Machine-learning estimates, not calculations

Crystal; Functional; Remark; Work of separation [J/m²]
BeAl₂O₄ (101) (Pnma) on a K₃OI (100) (Pm3̄m) substrate; surrogate r2SCAN+rVV10; -; 1.9
GaSb (110) (F4̄3m) on a RbCaF₃ (110) (Pm3̄m) substrate; surrogate r2SCAN+rVV10; -; 0.7
SiTe₂ (011̄1) (P3̄m1) on a Ni₂In₃ (011̄1) (P3̄m1) substrate; surrogate r2SCAN+rVV10; -; 1.1
HfB₁₂ (111) (Fm3̄m) on a NbSb₂ (001) (C2/m) substrate; surrogate r2SCAN+rVV10; -; 4.1
R32 Ni3S2(10-11) on P-43m Cu3NbS4(100); surrogate r2SCAN+rVV10; this method failed a lab check: work of separation; 1.2
P63/mmc Os(0001) on Pnma IrGe(011); surrogate r2SCAN+rVV10; -; 3.8
Fe (110)/Zr-terminated SrZrO₃ (101) interface; surrogate r2SCAN+rVV10; this method failed a lab check: a work of adhesion's change between two substrates; 1.7
ZrTe₅ (010) (Cmcm) on an YSi₂ (101̄1) (P6/mmm) substrate; surrogate r2SCAN+rVV10; -; 0.5